Approximate values from a learned model (not simulated directly)

compound, space group, functional, elastic shear modulus [GPa]
AuMg3, P63/mmc, ML-r²SCAN, 31